LiBeN (P4/nmm) was studied in ML-r2SCAN, where its zero-point energy correction equals 101 meV per atom.
Ca16Fe7CuTe8O48 (P21/c) was studied in ML-r2SCAN+U, where its zero-point energy correction equals 61.0 meV per atom.
Na2ZnSnTeO3 (Cm) was studied in ML-r2SCAN+rVV10, where its zero-point energy correction equals 46.4 meV per atom.
Al2SeS2 (I41md) was studied in ML-r2SCAN+rVV10, where its zero-point energy correction equals 49.2 meV per atom.
Hg2Sn2Sb3P (C2) was studied in ML-r2SCAN+rVV10, where its zero-point energy correction equals 23.0 meV per atom.
Within ML-r2SCAN+rVV10, Cs15K8NaTl7Bi15 (Ibam) is found to have a zero-point energy correction of 12.5 meV per atom.
ThBeTe2Se (Cm) was studied in ML-r2SCAN+rVV10, where its zero-point energy correction equals 31.2 meV per atom.
Within ML-r2SCAN, Ba7SrP4Pt32 (Amm2) is found to have a zero-point energy correction of 23.4 meV per atom.
Within ML-r2SCAN, Sc3Se2Te2 (C2/m) is found to have a zero-point energy correction of 27.9 meV per atom.
Within ML-r2SCAN, K2LiPO4 (Cmc21) is found to have a zero-point energy correction of 75 meV per atom.
Within ML-r2SCAN+rVV10, Ga4GeSb2Te (I-42m) is found to have a zero-point energy correction of 27.8 meV per atom.
SnBrCl (Pnma) was studied in ML-r2SCAN+rVV10, where its zero-point energy correction equals 20.1 meV per atom.
EuBi2Al4O12 (I4/m) was studied in ML-r2SCAN, where its zero-point energy correction equals 73.1 meV per atom.
Within ML-r2SCAN, Ru5Pb2 (Ibam) is found to have a zero-point energy correction of 25.2 meV per atom.
Within ML-r2SCAN, Zr15V3WN19 (Pmma) is found to have a zero-point energy correction of 64.6 meV per atom.
Within ML-r2SCAN, CaCeP2 (P63/mmc) is found to have a zero-point energy correction of 34.8 meV per atom.